Estimates, from a fitted model

ML-estimated enthalpy of formation [eV/atom]:
Co₈Pd₂Pt₉: -0.11
NaH₆Hf₂PO₃Se: -1.39
GdAl3H12: -0.19
K₄Au₃Cl₁₃: -1.14
Zr₂H₆C₃O₁₃: -1.88
IrAs (No. 221): -0.30
MgMn₂: 0.00
Mn₂.₈₂Cr₀.₁₈N₁.₉₅: -0.45
Ge₂Cr: -0.04
Cd₀.₆Mg₀.₄O: -2.00
NiSb₀.₇P₁.₃: -0.33
CaGd₂CuSeO₇: -2.60
Gd3Pt4: -1.14
Rb2TiF6 (Fm-3m): -3.43
Cd₂Sn: -0.01
PbBr₄: -0.56
Yb2MgGe6: -0.47
AlF₇Ir: -2.57
Pr₃Sn₆Sb₁₁: -0.48
BeTl₂ReI₂Br₆: -0.71
BaSi₃: -0.35
LaAl₀.₇₉Ni₄.₂₁: -0.42
Ba₂NF: -1.99
Hg₄Te: -0.03
CaHfAs2: -1.25
Li4RuO4: -1.86
TaH8O8: -1.32
CaCd₂: -0.32
NaGe2O2: -1.40
K₂PbBr₆: -1.28
YZr₂ (No. 227): -0.05
EuSrGeS₄: -1.68